- Ge3 Rh6 Y2 (#189): ML-r2SCAN meta-GGA plasma frequency ω$_{p}$ 2.8 eV